## Zn$_{0.75}$Mg$_{0.25}$Se$_{0.25}$Te$_{0.75}$/CdS interface on a (110) InP substrate
ML-HSE06 + spin-orbit coupling results
remark: this method failed a lab check
ΔE$_c$ (CdS relative to Zn$_{0.75}$Mg$_{0.25}$Se$_{0.25}$Te$_{0.75}$): -1.17 eV

## YSe on 4H-SiC(000-1)
ML-r²SCAN with HSE06 band edges results
remark: this method failed a lab check
electron Schottky barrier: 2.85 eV

## S24 Se8 Sn25 Zn7 (R3m)
ML-r²SCAN+rVV10 results
compression modulus: 39.8 GPa

## Cr3 Ga1 Ge6 O20 Pt2 Y4 (P1), interchange of one Ga atom and one Pt atom, charge: 0
ML-r²SCAN results
swap energy ΔE$_{swap}$ for two nearby atoms: 2.69 eV

## ordered Cd$_{0.5}$Zn$_{0.5}$Te (P-4m2), substitutional aluminum on the zinc site
ML-r²SCAN+rVV10 with HSE06 band edges results
remark: further charges may be stable
(0/+) CTL above the VBM: 1.80 eV

## Al1 In1 O3(210) slab (Pna2$_1$), from the bulk band edges
ML-HSE06 results
VBM depth below vacuum: 8.24 eV

## InP/Hg$_{0.125}$Cd$_{0.8125}$Mg$_{0.0625}$S$_{0.9375}$Se$_{0.0625}$ interface on a (001) InP substrate
ML-HSE06 + spin-orbit coupling results
remark: this method failed a lab check
ΔE$_v$ (InP relative to Hg$_{0.125}$Cd$_{0.8125}$Mg$_{0.0625}$S$_{0.9375}$Se$_{0.0625}$): 0.74 eV

## Fm-3m Na$_2$O (111)/Fd-3m Si (100) heterojunction, lattice match 3
ML-r²SCAN+rVV10 with HSE06 band edges results
ΔE$_v$ (Na$_2$O relative to Si): -1.45 eV